Output of a DFT surrogate

When Sc6 Sn1 Zn1 in #200 is calculated with ML-r2SCAN, the K0 is 66 GPa. When Hf2 La1 Rh2 Si2 Y1 in #164 is calculated with ML-r2SCAN, the K0 is 109 GPa.